crystal  symmetry  method  product of bulk resistivity and mean free path (ρ0λ) along the optimal axis [×10⁻¹⁶ Ω m²]
triclinic Mg-Al-In compound Mg4Al2In  P-1  ML-r2SCAN  10.0
orthorhombic Ta-Ni compound TaNi2  Cmcm  ML-r2SCAN  10.1
tetragonal Sc-Cr-Rh compound Sc2CrRh  P4/mmm  ML-r2SCAN  16.8
hexagonal Ag-Zr-Re compound Ag3Zr3Re2  P-62m  ML-r2SCAN  14.7
orthorhombic Fe-Ru-Rh compound Fe14RuRh  Cmmm  ML-r2SCAN  10.2
tetragonal Ca-Mg-Co compound Ca2Mg2Co  P4/mmm  ML-r2SCAN  16.5
tetragonal strontium ruthenium gallium phosphide SrRuGaP  P4/nmm  ML-r2SCAN  12.2
La3In2Cu6Ni3Pt  Imm2  ML-r2SCAN  13.7
tetragonal Mg25NbTe6Ru3N5  I4/mmm  ML-r2SCAN  44.3
Cu4Au5Ge  P4/mmm  ML-r2SCAN  9.7
orthorhombic Sc-Pd-Ga compound Sc4PdGa3  Pmm2  ML-r2SCAN  11.1
monoclinic Zn4Si4Sn  C2/m  ML-r2SCAN  18.8